tetragonal ZnMgSi2P4 [I-4], 300 K by ML-r²SCAN => isotope-pure lattice thermal conductivity (LTC) 20.6 W/m·K
Ga0.3125Al0.6875P–Zn0.3125Mg0.6875S0.5Se0.5 heterointerface grown on GaAs(001) by ML-HSE06 + spin-orbit coupling (remark: this method failed a lab check) => ΔEv (Al0.6875Ga0.3125P relative to Zn0.3125Mg0.6875S0.5Se0.5) 1.15 eV
tetragonal Fe4Zr [I4/m] by ML-r²SCAN => ωp 4.05 eV
BaSn(BO3)2 [R-3] by ML-r²SCAN => hole effective mass 3.6 m_e
hexagonal RuV3Zr2 [P6_3/mmc], (21-30) surface plane by ML-r²SCAN => surface formation energy 2.47 J/m2
ScTa7O19 [P-6c2], (10-10) surface by ML-r²SCAN => surface formation energy 1.20 J/m2
CaZn2As2 (10-11) contacted by TiAl (001) by ML-r2SCAN+rVV10 with HSE06 band edges (remark: this method failed a lab check) => n-type barrier height 0.43 eV
Sr3(PO4)2 [R-3m], C on O's site by ML-HSE (remark: further charges may be stable) => E(-/0) - E_VBM 4.24 eV